Estimated by a model fitted to DFT

Calculations on B replacing a Hf atom paired with Sr substituting for Hf in ferroelectric orthorhombic HfO2 with surrogate HSE06 yield a fixed-charge binding energy (q = 0) of 1.86 eV. Calculations on O on N's site next to Re on Si's site in β-Si3N4 with estimated HSE06 (remark: shallow levels aren't counted) yield a thermodynamic 0/-1 level above the valence band of 3.84 eV. Calculations on the 1NN complex of Ga on the As sublattice with the Cl_As substitutional defect in zinc-blende GaAs with ML-estimated HSE06 yield a binding energy (positive if they attract) (Cl_As(+2) + Ga_As(-2) → Cl_As–Ga_As(0)) of 1.23 eV. Calculations on the Mg_Ti-S_O pair in rutile TiO2 with estimated HSE06 (remark: shallow levels aren't counted) yield a +4/+2 level, VBM-referenced of 1.32 eV.